Note: every value here is a machine-learned estimate of the named method's result; none was calculated or measured. Some random noise has been added.

The entry for P at a site normally held by Si at the junction of Mo3Ge (A15) and Si(110) (remark: an idealized interface) records the surrogate r2SCAN dopant segregation energy (best interface site relative to the semiconductor interior, negative if the interface is preferred) as about -1.4 eV.
According to surrogate r2SCAN, the segregation energy (negative when the best interface site is more stable than a site inside the semiconductor) for the YB2/Si(001) interface with a substitutional P atom (remark: an idealized interface) equals about -1.82 eV.
System: the W interstitial at the junction of Ir (fcc) and Si(111) (remark: an idealized interface); functional: surrogate r2SCAN; segregation energy (dopant energy at the best interface site minus that inside the semiconductor): -2.1 eV.
Within surrogate r2SCAN, the segregation energy (negative when the best interface site is more stable than a site inside the semiconductor) for Bi on a host lattice site at the interface of NiSi2 on Ge(001) (remark: an idealized interface) comes to -1.33 eV.
In surrogate r2SCAN, the solute segregation energy (energy with the dopant at its preferred interface site less that with it in the semiconductor) associated with the As_Si substitutional defect at the plane of contact between HfSi2 and SiGe(001) (remark: an idealized interface) is -2.1 eV.
The entry for interstitial Cu placed at the amorphous Mg0.8Al0.2O1.1-on-Si(001) interface (remark: an idealized interface; a learned potential made the glass) records the surrogate r2SCAN interfacial dopant segregation energy as -0.14 eV.
The surrogate r2SCAN prediction for the best-site segregation energy of a single Co interstitial at the plane of contact between Pt3Si and SiGe(110) (remark: an idealized interface) is -1.60 eV.
Our surrogate r2SCAN estimate of the segregation energy (final minus initial energy as the dopant leaves the semiconductor interior for the best interface site) for interstitial Ta at the boundary between SiGe(001) and a film of Mo (remark: an idealized interface) is about -2.8 eV.
As for the O_i defect where Gd3Si5 (AlB2 type with ordered vacancies) meets Si(110) (remark: an idealized interface), the bulk-to-interface segregation energy with surrogate r2SCAN comes out at -1.2 eV.
At the surrogate r2SCAN level, the dopant segregation energy (best interface site relative to the semiconductor interior, negative if the interface is preferred) for an interstitial Mn atom at the Rh/Si(111) interface (remark: an idealized interface) is about -3.2 eV.
Surrogate r2SCAN puts the bulk-to-interface segregation energy for a single O interstitial at the plane of contact between Os and Si(001) (remark: an idealized interface) at about -1.75 eV.
[surrogate r2SCAN] The interfacial dopant segregation energy for a single Zn interstitial at the Si(110) face beneath a layer of HfW2 (relaxed from COD 1538989) (remark: an idealized interface) is -1.5 eV.
Next is one Al atom in place of a host Si atom in the interfacial region of TaN/Si(111) (remark: an idealized interface), where surrogate r2SCAN puts the interface segregation energy (lowest-energy interface site minus semiconductor bulk site) at -2.1 eV.
When the B-on-Si substitution at the plane of contact between Pt2Ga3 and Si(111) (remark: an idealized interface) is treated with surrogate r2SCAN, the segregation energy (minimum dopant energy over interface sites minus its energy within the semiconductor) is -0.5 eV.
For an interstitial N atom at the buried interface of TaRu-covered Si(111) (remark: an idealized interface), surrogate r2SCAN gives the bulk-to-interface segregation energy as -1.5 eV.
Here the segregation energy (best interface site versus semiconductor bulk, negative values favour pile-up) for the Ru_i defect placed at the Lu5Si3 (relaxed from COD 7222809)-on-Si(001) interface (remark: an idealized interface) is given by surrogate r2SCAN as about -3.08 eV.
